A fitted model's guesses (not calculations)

Task: estimate the ML model of a dielectric-dependent hybrid with spin–orbit coupling result for a K0.5Na0.5SbO3/NaSbO3 heterostructure on KNbO3(001) (remark: this method failed a lab check).
Answer: hole barrier from the first layer into the second 0.19 eV

Q: What does an ML model of a dielectric-dependent hybrid with spin–orbit coupling give for a β-Al1.5Ga0.5O3/β-AlIn0.25Ga0.75O3 heterostructure on β-In0.25Ga1.75O3(010) (remark: this method failed a lab check)?
A: The hole barrier from the first layer into the second is -0.04 eV.

Task: estimate the ML model of a dielectric-dependent hybrid with spin–orbit coupling result for β-Al1.5In0.25Ga0.25O3/β-Al0.75Ga1.25O3 on β-Al0.75In0.5Ga0.75O3(001) (remark: this method failed a lab check).
Answer: hole barrier from the first layer into the second -0.26 eV

Task: estimate the ML model of a dielectric-dependent hybrid with spin–orbit coupling result for a NaSbO3/PbSnO3 heterostructure on BiAlO3(001) (remark: this method failed a lab check).
Answer: hole barrier from the first layer into the second -1.61 eV

Q: What does an ML model of a dielectric-dependent hybrid with spin–orbit coupling give for a LaScO3/LaGa0.5Sc0.5O3 heterostructure on BaSnO3(001) (remark: this method failed a lab check)?
A: The hole barrier from the first layer into the second is -0.06 eV.

Q: What does an ML model of a dielectric-dependent hybrid with spin–orbit coupling give for a BaHf0.75Ge0.25O3/La0.5Bi0.5In0.5Y0.5O3 heterostructure on La0.5Bi0.5In0.5Y0.5O3(001) (remark: this method failed a lab check)?
A: The hole barrier from the first layer into the second is -0.93 eV.

Task: estimate the ML model of a dielectric-dependent hybrid with spin–orbit coupling result for a SrSnO3/AgTaO3 heterostructure on SrTiO3(001) (remark: this method failed a lab check).
Answer: hole barrier from the first layer into the second -1.26 eV

Q: What does an ML model of a dielectric-dependent hybrid with spin–orbit coupling give for a KTaO3/Y0.5Bi0.5ScO3 heterostructure on Ba0.5Pb0.5TiO3(001) (remark: this method failed a lab check)?
A: The hole barrier from the first layer into the second is -1.04 eV.

Q: What does an ML model of a dielectric-dependent hybrid with spin–orbit coupling give for a β-Al0.75Ga1.25O3/β-AlIn0.5Ga0.5O3 heterostructure on β-Al0.25Ga1.75O3(001) (remark: this method failed a lab check)?
A: The hole barrier from the first layer into the second is -0.15 eV.

Task: estimate the ML model of a dielectric-dependent hybrid with spin–orbit coupling result for a SrSnO3/KTaO3 heterostructure on K0.5Na0.5NbO3(001) (remark: this method failed a lab check).
Answer: hole barrier from the first layer into the second -0.42 eV

Q: What does an ML model of a dielectric-dependent hybrid with spin–orbit coupling give for a Ba0.5Sr0.5TiO3/La0.5Y0.5Sc0.5Lu0.5O3 heterostructure on CaHf0.25Ti0.75O3(001) (remark: this method failed a lab check)?
A: The hole barrier from the first layer into the second is -0.17 eV.

Task: estimate the ML model of a dielectric-dependent hybrid with spin–orbit coupling result for a PbSnO3/CaTiO3 heterostructure on BiAl0.25Sc0.75O3(001) (remark: this method failed a lab check).
Answer: hole barrier from the first layer into the second 0.53 eV